A fitted model's guesses for materials that may not exist

Within ML-r2SCAN+rVV10, Fd-3m LaRh2(111) on Pnma GeSe(100) (remark: this method failed a lab check) is found to have a work of separation of 2.1 J/m².
Si–Zr–Y–O glass (21.3 at.% Si, 9.5 at.% Zr, 3 at.% Y and 66.2 at.% O) was studied in ML-r2SCAN with HSE06's shift (remark: a learned potential made the glass; this method failed a lab check), where its estimated Tauc gap equals 5.8 eV.
Within ML-DFT-r2SCAN, VGa3 (space group P42/mnm) is found to have a mean linear thermal expansion at 300 K of 11 ppm/K.
Within ML-r2SCAN+rVV10, Zn<sub>5</sub>Al<sub>2</sub>S<sub>8</sub> (space group P2/m) is found to have a mean electron mass of 0.3 m_e.
MgIn2Ge3Te2 (space group C2) was studied in ML-DFT-HSE06, where its estimated band gap equals 0.9 eV.
CaTaBO<sub>5</sub> (space group C2/c) was studied in ML-DFT-r2SCAN, where its energy of formation equals -3.1 eV/atom.
Cmcm BaPd(010)/I4/mmm Ba<sub>2</sub>ZrS<sub>4</sub>(001) was studied in ML-r2SCAN+rVV10 (remark: this method failed a lab check), where its work of separation equals 0.7 J/m².
Within ML-r2SCAN+U, MgBaGe<sub>2</sub>O<sub>6</sub> (space group C2/c) is found to have a hole mass of 4 m_e.
Within ML-r2SCAN+rVV10, amorphous Cu38Fe32Hf30 oxide (remark: a learned potential made the glass) is found to have a formation energy of -2.4 eV/atom.
the EuYMgGeP<sub>2</sub>F<sub>5</sub> (100) surface (space group Pca2<sub>1</sub>) was studied in ML-DFT-r2SCAN, where its surface energy equals 0.5 J/m2.
Rb<sub>6</sub>O(AsO<sub>4</sub>)Cl (space group F-43m) was studied in ML-r2SCAN+rVV10, where its estimated band gap equals 1.6 eV.
Within ML-r2SCAN+rVV10 with HSE06 band edges, PtTe<sub>2</sub> monolayer/Ru(10-10) (remark: this method failed a lab check) is found to have an electron barrier of 1.1 eV.
TaVMo2Se4S2 (space group I4/mmm) was studied in ML-DFT-r2SCAN, where its shear modulus equals 40 GPa.
A Cu-on-Zn substitution in ZnO (space group F-43m) (in the growth that favours it most) was studied in ML-r2SCAN with HSE06 band edges (remark: further charges may be stable), where its formation energy with Fermi level in mid gap equals 0.8 eV.
PdTi<sub>15</sub>O<sub>32</sub> (space group P-1) was studied in ML-DFT-r2SCAN, where its shear modulus equals 101 GPa.
a film of HfFe on HfO<sub>2</sub> was studied in ML-DFT-r2SCAN (remark: a learned potential made the glass), where its unrelaxed work of separation equals 3.6 J/m².